Machine-learning estimates, not calculations

Task: estimate the ML-predicted r²SCAN+rVV10 result for Pm-3m TmAu (110) with a P-31m Ta2N (10-10) overlayer.
Answer: work of separation 3.06 J/m²

Q: What does ML-predicted r²SCAN+rVV10 give for In2O3 (110) (bixbyite type) covered by NiAl (110) (remark: this method failed a lab check: a work of adhesion's change between two substrates)?
A: The work of separation is 1.93 J/m².

Q: What does ML-predicted r²SCAN+rVV10 give for Fd-3m Si (111) with an Imma Ca3GeO (110) overlayer?
A: The work of separation is 2.13 J/m².

Task: estimate the ML-predicted r²SCAN+rVV10 result for R-3m CsICl2 (01-12) with an Ia-3 Sc2O3 (110) overlayer.
Answer: work of separation 0.37 J/m²

Q: What does ML-predicted r²SCAN+rVV10 give for I41/a SrMoO4 (001) with a P63/mmc TaS2 (0001) overlayer (remark: this method failed a lab check: work of separation)?
A: The work of separation is 0.26 J/m².

Task: estimate the ML-predicted r²SCAN+rVV10 result for Pnma NiGe(011) on I4/mmm HfH2(101).
Answer: work of separation 2.36 J/m²

Q: What does ML-predicted r²SCAN+rVV10 give for Fm-3m Al (110) with an Im-3m K (110) overlayer?
A: The work of separation is 0.79 J/m².

Task: estimate the ML-predicted r²SCAN+rVV10 result for Cmcm HfGe2(010) on R-3m BaTiF6(01-12) (remark: this method failed a lab check: work of separation).
Answer: work of separation 0.81 J/m²

Q: What does ML-predicted r²SCAN+rVV10 give for B-ended aluminium diboride-structured MgB2 (10−14) covered by Ce (111) (remark: this method has passed no lab check, and failed one on pairs that react)?
A: The work of separation is 2.7 J/m².

Task: estimate the ML-predicted r²SCAN+rVV10 result for R-3m Ba3As2O8 (01-15) with an I4/mcm Mo2B (101) overlayer (remark: this method failed a lab check: work of separation).
Answer: work of separation 1.43 J/m²

Q: What does ML-predicted r²SCAN+rVV10 give for Pnma SnS (100) with a Cmcm YSi (111) overlayer (remark: this method failed a lab check: work of separation)?
A: The work of separation is 0.81 J/m².

Q: What does ML-predicted r²SCAN+rVV10 give for I-42d AgGaS2 (101) with a Pm-3m NbO (100) overlayer (remark: this method failed a lab check: work of separation)?
A: The work of separation is 1.99 J/m².

Q: What does ML-predicted r²SCAN+rVV10 give for MnP-structured PdSi (011) covered by Ag (111) (remark: this method has passed no lab check, and failed one on pairs that react)?
A: The work of separation is 2.1 J/m².

Task: estimate the ML-predicted r²SCAN+rVV10 result for Pnna BiNbO4 (110) with an I4/mcm Co2B (101) overlayer (remark: this method failed a lab check: work of separation).
Answer: work of separation 1.6 J/m²

Task: estimate the ML-predicted r²SCAN+rVV10 result for Pnma MoGe2 (101) with a P-3m1 TiTe2 (0001) overlayer.
Answer: work of separation 0.95 J/m²

Q: What does ML-predicted r²SCAN+rVV10 give for Fd-3m Bi2Ru2O7 (110) with an Im-3m K (110) overlayer?
A: The work of separation is 1.54 J/m².

Q: What does ML-predicted r²SCAN+rVV10 give for R32 Ni3Se2(10-11) on P42/mnm GeO2(100) (remark: this method failed a lab check: work of separation)?
A: The work of separation is 0.45 J/m².

Q: What does ML-predicted r²SCAN+rVV10 give for P42/mnm SnO2 (100) with a Pnma NiGe (001) overlayer (remark: this method failed a lab check: work of separation)?
A: The work of separation is 1.3 J/m².

Q: What does ML-predicted r²SCAN+rVV10 give for F-43m TbNiSb(110) on P42/nmc ZrO2(101)?
A: The work of separation is 1.39 J/m².

Q: What does ML-predicted r²SCAN+rVV10 give for Cmcm ScGe2 (001) with a P-421c Pd4Se (100) overlayer?
A: The work of separation is 3.61 J/m².

Q: What does ML-predicted r²SCAN+rVV10 give for P63/mmc Zr (10-11) with a Fm-3m Ag (110) overlayer?
A: The work of separation is 2.88 J/m².

Task: estimate the ML-predicted r²SCAN+rVV10 result for R-3m Ba3V2O8 (0001) with a Pnma LaFeO3 (110) overlayer.
Answer: work of separation 1.06 J/m²

Task: estimate the ML-predicted r²SCAN+rVV10 result for P-62m CaAgP (10-10) with a Fm-3m InTe (100) overlayer (remark: this method failed a lab check: work of separation).
Answer: work of separation 1.16 J/m²

Task: estimate the ML-predicted r²SCAN+rVV10 result for rock salt-structured NaCl (110) covered by Os (0001) (remark: this method failed a lab check: a work of adhesion's change between two substrates).
Answer: work of separation 0.61 J/m²